# A fitted model's guesses for real and hypothetical materials (not first-principles results)

Fm-3m Au(100)/R-3m KYS<sub>2</sub>(10-14), coincidence cell 2 was studied in ML-r²SCAN+rVV10 (remark: this method failed a lab check), where its interfacial work of separation equals 0.95 J/m^2.
Within ML-r²SCAN+rVV10, Pbam Pb<sub>3</sub>O<sub>4</sub>(100)/R-3m B(10-11) (remark: this method failed a lab check) is found to have an interfacial work of separation of 3.27 J/m^2.
Pnma Ni2Si(001) on Fm-3m Cu(110), fit 4 was studied in ML-r²SCAN+rVV10 (remark: this method failed a lab check), where its interfacial work of separation equals 3.64 J/m^2.
Within ML-r²SCAN+rVV10, Pm-3m CsBr(100)/R-3m GeSb<sub>2</sub>Te<sub>4</sub>(0001) (remark: this method failed a lab check) is found to have an interfacial work of separation of 0.21 J/m^2.
P3221 SiO2(10-10) on Fm-3m Al(110) was studied in ML-r²SCAN+rVV10 (remark: this method failed a lab check), where its interfacial work of separation equals 2.52 J/m^2.
F-43m GaSb(110)/I-42d MgGeP<sub>2</sub>(110) was studied in ML-r²SCAN+rVV10 (remark: this method failed a lab check), where its interfacial work of separation equals 0.89 J/m^2.
Pm-3m Ti<sub>3</sub>AlN(100)/Pmn2<sub>1</sub> Cu<sub>3</sub>PSe<sub>4</sub>(010) was studied in ML-r²SCAN+rVV10 (remark: this method failed a lab check), where its interfacial work of separation equals 2.45 J/m^2.
Within ML-r²SCAN+rVV10, P6<sub>3</sub>/mmc Zr(10-11)/P2/c InNbO<sub>4</sub>(010) (remark: this method failed a lab check) is found to have an interfacial work of separation of 3.52 J/m^2.
Within ML-r²SCAN+rVV10, P63mc ZnO(10-10) on R-3m RbLuS2(0001) (remark: this method failed a lab check) is found to have an interfacial work of separation of 0.42 J/m^2.
P6/mmm TaB<sub>2</sub>(0001)/Fm-3m CaS(100) was studied in ML-r²SCAN+rVV10 (remark: this method failed a lab check), where its interfacial work of separation equals 1.28 J/m^2.
Within ML-r²SCAN+rVV10, Fm-3m Ag(110)/Pnma LaRhO<sub>3</sub>(100), coincidence cell 2 (remark: this method failed a lab check) is found to have an interfacial work of separation of 1.45 J/m^2.
Within ML-r²SCAN+rVV10, Fm-3m Ag(111)/P4/mmm TaRu(111), coincidence cell 2 (remark: this method failed a lab check) is found to have an interfacial work of separation of 2.98 J/m^2.
Within ML-r²SCAN+rVV10, R3m GeTe(11-20)/R-3m Al<sub>4</sub>C<sub>3</sub>(0001) (remark: this method failed a lab check) is found to have an interfacial work of separation of 0.46 J/m^2.
Within ML-r²SCAN+rVV10, Fm-3m YSe(100)/P-3m1 Ge<sub>2</sub>Sb<sub>2</sub>Te<sub>5</sub>(0001) (remark: this method failed a lab check) is found to have an interfacial work of separation of 0.79 J/m^2.
Fm-3m AgCl(100)/R-3c NdAlO<sub>3</sub>(11-20) was studied in ML-r²SCAN+rVV10 (remark: this method failed a lab check), where its interfacial work of separation equals 0.89 J/m^2.
Within ML-r²SCAN+rVV10, P4/mmm BaNb4O6(001) on I41/amd ZrSiO4(110) (remark: this method failed a lab check) is found to have an interfacial work of separation of 0.75 J/m^2.
Within ML-r²SCAN+rVV10, I4/mmm Pt2Si(112) on I4/mcm Hf2Si(211) (remark: this method failed a lab check) is found to have an interfacial work of separation of 3.91 J/m^2.
Pbam PbZrO<sub>3</sub>(001)/I4<sub>1</sub>md TaAs(001) was studied in ML-r²SCAN+rVV10 (remark: this method failed a lab check), where its interfacial work of separation equals 2.91 J/m^2.
Within ML-r²SCAN+rVV10, C2/c Ta2O5(100) on Pm-3n Mo3Ga(111) (remark: this method failed a lab check) is found to have an interfacial work of separation of 2.18 J/m^2.
R-3m RbErO<sub>2</sub>(10-11)/R-3m YOF(0001) was studied in ML-r²SCAN+rVV10 (remark: this method failed a lab check), where its interfacial work of separation equals 0.55 J/m^2.
Fm-3m CaSe(100)/Fm-3m RbF(100) was studied in ML-r²SCAN+rVV10 (remark: this method failed a lab check), where its interfacial work of separation equals 0.47 J/m^2.
P4/nmm SrTiN<sub>2</sub>(001)/Pbcn AlTaO<sub>4</sub>(001) was studied in ML-r²SCAN+rVV10 (remark: this method failed a lab check), where its interfacial work of separation equals 0.93 J/m^2.
Within ML-r²SCAN+rVV10, I4/mcm Ta<sub>2</sub>Ni(101)/P-4m2 AlInAs<sub>2</sub>(112) [zincblende (110)] (remark: this method failed a lab check) is found to have an interfacial work of separation of 2.91 J/m^2.
Within ML-r²SCAN+rVV10, Fm-3m Rb<sub>2</sub>Te(110)/P3<sub>1</sub>21 Te(10-10) (remark: this method failed a lab check) is found to have an interfacial work of separation of 0.39 J/m^2.